Rough figures, taken from calculations and perturbed at random

formula	space group	case	functional	remark	result
monoclinic ZrO2	P21/c	Cl on O's site next to a vacancy of Zr	approximate HSE	Cl_O–v_Zr(0) can rearrange into a lower defect; the host may rearrange around Cl_O–v_Zr(0); Cl_O–v_Zr can rearrange into a lower defect; the host may rearrange around v_Zr(0); v_Zr can rearrange into a lower defect	E$_b$ (energy released on pairing) for neutral pair from neutral constituents 5.05 eV
cubic yttrium sesquioxide	Ia$\bar{3}$	complex formed by Ge replacing Y and N replacing O	approximate HSE	-	E$_b$ (energy released on pairing) for $\mathrm{Ge_{Y}}^{1-}$ + $\mathrm{N_{O}}^{1-}$ ⇌ ($\mathrm{Ge_{Y}}$-$\mathrm{N_{O}}$)$^{2-}$ 0.5 eV
alpha-quartz silicon(IV) oxide	P3$_2$21	complex formed by S replacing O and an interstitial K atom	approximate HSE	S_O–K_i(+2) is lower with its parts further apart	E$_b$ (energy released on pairing) for $\mathrm{S_{O}}^{1+}$ + $\mathrm{K_{i}}^{1+}$ ⇌ ($\mathrm{S_{O}}$-$\mathrm{K_{i}}$)$^{2+}$ -1.15 eV
alpha-tin(II) oxide	-	oxygen divacancy	approximate HSE	-	E$_b$ (energy released on pairing) for $\mathrm{V_{O}}^{0}$ + $\mathrm{V_{O}}^{2+}$ ⇌ ($\mathrm{V_{O}}$-$\mathrm{V_{O}}$)$^{2+}$ 0.54 eV
HfZrO4	Pc	C on O's site next to La on Zr's site, an ordered alloy	approximate HSE	-	E$_b$ (energy released on pairing) for $\mathrm{C_{O}}^{2+}$ + $\mathrm{La_{Zr}}^{1-}$ ⇌ ($\mathrm{C_{O}}$-$\mathrm{La_{Zr}}$)$^{1+}$ 1 eV
alpha-gallium mononitride	-	complex formed by O replacing N and S replacing N	approximate HSE	-	E$_b$ (energy released on pairing) for Fermi level at the conduction band minimum -0.14 eV
B4 zinc monoxide	-	complex formed by Sn replacing Zn and the O vacancy	approximate HSE	-	E$_b$ (energy released on pairing) for $\mathrm{Sn_{Zn}}^{2+}$ + $\mathrm{V_{O}}^{0}$ ⇌ ($\mathrm{Sn_{Zn}}$-$\mathrm{V_{O}}$)$^{2+}$ 1.11 eV
β-trisilicon tetranitride	-	complex formed by P replacing Si and an interstitial O atom	approximate HSE	the host may rearrange around P_Si–O_i(-3); the host may rearrange around O_i(-2)	E$_b$ (energy released on pairing) for $\mathrm{P_{Si}}^{1-}$ + $\mathrm{O_{i}}^{2-}$ ⇌ ($\mathrm{P_{Si}}$-$\mathrm{O_{i}}$)$^{3-}$ -0.1 eV
4H-carborundum	P6$_3$mc	complex formed by F replacing C and Mg replacing Si	approximate HSE	-	E$_b$ (energy released on pairing) for $\mathrm{F_{C}}^{3+}$ + $\mathrm{Mg_{Si}}^{2-}$ ⇌ ($\mathrm{F_{C}}$-$\mathrm{Mg_{Si}}$)$^{1+}$ 3.81 eV
monoclinic HfO2	P21/c	Ba on Hf's site next to W on Hf's site	approximate HSE	the host may rearrange around Ba_Hf–W_Hf(+3); the host may rearrange around Ba_Hf(+1); a lower state of Ba_Hf(+1) may be missing	E$_b$ (energy released on pairing) for $\mathrm{Ba_{Hf}}^{1+}$ + $\mathrm{W_{Hf}}^{2+}$ ⇌ ($\mathrm{Ba_{Hf}}$-$\mathrm{W_{Hf}}$)$^{3+}$ -0.72 eV
hexagonal La2O3	P-3m1	N on O's site next to N on O's site	approximate HSE	the host may rearrange around N_O(+2); a level of N_O–N_O may be missing	E$_b$ (energy released on pairing) for $\mathrm{N_{O}}^{0}$ + $\mathrm{N_{O}}^{2+}$ ⇌ ($\mathrm{N_{O}}$-$\mathrm{N_{O}}$)$^{2+}$ 3.68 eV
sinoite (disilicon dinitride oxide)	-	complex formed by F replacing O and the O vacancy	approximate HSE	-	E$_b$ (energy released on pairing) for $\mathrm{F_{O}}^{1+}$ + $\mathrm{V_{O}}^{0}$ ⇌ ($\mathrm{F_{O}}$-$\mathrm{V_{O}}$)$^{1+}$ -0.07 eV